Properties predicted by machine learning for materials that may not exist (not calculations).

[ML-r²SCAN] K2La2Zr3O10 in I4/mmm, #139: energy separation between the two lowest conduction bands = 0.17 eV